Machine-learning estimates for real and hypothetical materials

When La4Ga2Ni4Te3O6 (space group Cc) is calculated with ML-r2SCAN+U and PBEsol+U, the square of the largest thickness-shear coupling factor k is 2.0 %.
We ran ML-r2SCAN meta-GGA on BaGe₇P₁₀ (space group P1) and found that its square of the largest thickness-shear coupling factor k is 1.0 %.
We ran ML-r2SCAN meta-GGA on YInAs₂O₈ (space group I4̄m2) and found that its square of the largest thickness-shear coupling factor k is 0.7 %.
When AgZn2GaO4 (space group P1) is calculated with ML-r2SCAN meta-GGA, the square of the largest thickness-shear coupling factor k is 12.0 %.
We ran ML-r2SCAN+U and HSE06 on SrLaCaTaO₆ (space group P1) and found that its square of the largest thickness-shear coupling factor k is 1.2 %.
We ran ML-r2SCAN meta-GGA on LiBa₄CuO₄(ThO₃)₂ (space group I4̄2m) and found that its square of the largest thickness-shear coupling factor k is 2.5 %.
When ZnAl₂Se₃S (space group P1) is calculated with ML-r2SCAN meta-GGA, the square of the largest thickness-shear coupling factor k is 0.4 %.
When Ca2GeSe2S2 (space group Ama2) is calculated with ML-r2SCAN+rVV10 and r2SCAN, the square of the largest thickness-shear coupling factor k is 17.7 %.
We ran ML-DFT (PBEsol) on Lu₃NbO₇ (space group C222₁) and found that its square of the largest thickness-shear coupling factor k is 0.5 %.
When ZnInAsSe (space group R3m) is calculated with ML-r2SCAN+rVV10 and r2SCAN, the square of the largest thickness-shear coupling factor k is 0.1 %.
We ran ML-r2SCAN meta-GGA on Rb₃POS₃ (space group Cmc2₁) and found that its square of the largest thickness-shear coupling factor k is 3.2 %.
When Li₂BeSnS₄ (space group I4̄2m) is calculated with ML-r2SCAN+rVV10 and r2SCAN, the square of the largest thickness-shear coupling factor k is 1.4 %.
When Sn2OF8 (space group P1) is calculated with ML-r2SCAN+U+rVV10 and HSE06, the square of the largest thickness-shear coupling factor k is 4.6 %.
We ran ML-r2SCAN meta-GGA on LiBa₄CuO₄(CO₃)₂ (space group I4̄2m) and found that its square of the largest thickness-shear coupling factor k is 3.2 %.
We ran ML-r2SCAN meta-GGA on Lu₅Sc₃O₁₂ (space group I2₁2₁2₁) and found that its square of the largest thickness-shear coupling factor k is 0.0 %.
We ran ML-r2SCAN meta-GGA on Sr12BiV7O32 (space group P1) and found that its square of the largest thickness-shear coupling factor k is 1.9 %.
We ran ML-r2SCAN meta-GGA on HfAuIn (space group F-43m) and found that its square of the largest thickness-shear coupling factor k is 0.4 %.
We ran ML-r2SCAN meta-GGA on Ag2O3 (space group Fdd2) and found that its square of the largest thickness-shear coupling factor k is 1.2 %.
When Zn₄CuPd₂O₉ (space group P3) is calculated with ML-r2SCAN meta-GGA, the square of the largest thickness-shear coupling factor k is 1.2 %.
We ran ML-r2SCAN meta-GGA on ZnV₂S₄ (space group Ima2) and found that its square of the largest thickness-shear coupling factor k is 0.3 %.
We ran ML-r2SCAN meta-GGA on AgYMo₂O₈ (space group I4̄) and found that its square of the largest thickness-shear coupling factor k is 1.0 %.
When FeGaAs₂ (space group I4̄2d) is calculated with ML-r2SCAN+rVV10 and r2SCAN, the square of the largest thickness-shear coupling factor k is 0.3 %.
We ran ML-r2SCAN+rVV10 and r2SCAN on Se2S (space group P21) and found that its square of the largest thickness-shear coupling factor k is 2.2 %.
We ran ML-r2SCAN+rVV10 and r2SCAN on ScGa3As4 (space group P-43m) and found that its square of the largest thickness-shear coupling factor k is 0.1 %.
We ran ML-r2SCAN+rVV10 and r2SCAN on SnGeSSe3 (space group Cmc21) and found that its square of the largest thickness-shear coupling factor k is 0.9 %.
When CuHN₂ (space group I4̄2d) is calculated with ML-r2SCAN meta-GGA, the square of the largest thickness-shear coupling factor k is 0.8 %.
When ordered Ba₀.₅Sr₁.₅Ge (space group Pmc2₁) is calculated with ML-r2SCAN meta-GGA, the square of the largest thickness-shear coupling factor k is 1.4 %.
When Pb₂GaSbO₆ (space group R3) is calculated with ML-r2SCAN meta-GGA, the square of the largest thickness-shear coupling factor k is 42.1 %.
When Mg₁₅TaSi₁₆O₄₈ (space group Cm) is calculated with ML-r2SCAN meta-GGA, the square of the largest thickness-shear coupling factor k is 0.4 %.
We ran ML-r2SCAN+U and HSE06 on CrNbAsO₆ (space group P4₂nm) and found that its square of the largest thickness-shear coupling factor k is 1.9 %.
When ZnAl₂Te₃S (space group P1) is calculated with ML-r2SCAN+rVV10 and r2SCAN, the square of the largest thickness-shear coupling factor k is 0.4 %.
When Y₃AgGeSe₇ (space group P6₃) is calculated with ML-r2SCAN meta-GGA, the square of the largest thickness-shear coupling factor k is 24.7 %.